In place of calculations or measurements, all entries below give a machine-learned model's estimate of what the named method would yield. Some random noise has been added.

Going by ML-HSE06, the binding energy (energy released when two neutral defects form a neutral pair) for a single Sr atom replacing Ti directly beside Ti at an interstitial site in TiO2 (I41/amd) should be 4.9 eV.
In the ML-r2SCAN description of W(110) on LaScO3(100) (orthorhombic perovskite structure) with 9.8e14 atoms/cm² of F trapped beneath the film (remark: not checked against measurements), the relaxed work of adhesion is 1.1 J/m2.
For In occupying one Si site in the interfacial region of AuZn/Si(110) (remark: an idealized interface), the segregation energy (energy change on moving the dopant from inside the semiconductor to its most stable interface site) expected from ML-r2SCAN is -1.00 eV.
For reference, the ML-HSE06 binding energy (neutral pair relative to its separate neutral parts, positive if bound) for the S interstitial immediately neighbouring one N atom in place of a host O atom in rock-salt MgO is 0.5 eV.
ML-HSE06 predicts the binding energy (cost of moving the two defects far apart, all species neutral) for SiGe containing the W-on-Si substitution and one Al atom in an interstitial position as nearest neighbours to be 4.0 eV.
Based on ML-r2SCAN, the dopant segregation energy for Cr at an interstitial site at the interface between amorphous Ta0.9Nb0.1O2.5 and Si(001) (remark: an idealized interface; a learned potential made the glass) is estimated at about -0.1 eV.
In ML-HSE06, the defect binding energy (pair and separate parts all uncharged, positive means bound) associated with La on the Al sublattice in the first coordination shell of the S-on-As substitution in AlAs is 1.1 eV.
For the complex formed when an interstitial Pt atom joins the AlV cluster in Si (Fd-3m), the trap binding energy (last interstitial only, all species neutral, positive if trapped) at the ML-HSE06 level of theory is 4.3 eV.
For the defect-pair binding energy (all species neutral, positive for attraction) for Ge (Fd-3m) with the Sb-on-Ge substitution sitting right next to the Ru interstitial, the ML-HSE06 value is about 0.4 eV.
The ML-HSE06 complex binding energy (sum of the two neutral formation energies minus that of the neutral pair) for the nearest-neighbour pair of N occupying one Ge site and the Cl-on-Ge substitution in germanium is 2.46 eV.
The ML-HSE06 result for the neutral binding energy (referenced to the two isolated neutral defects, positive if pairing is favoured) of the nearest-neighbour pair of one F atom in place of a host N atom and Cr on the B sublattice in BN (P63/mmc) is about 4.13 eV.
For the Mo_i defect directly beside Zr at a site normally held by In in InGaAs2 (P-4m2), we find the ML-HSE06 pairing energy (isolated neutral defects minus neutral pair, positive if bound) to be about 1.2 eV.
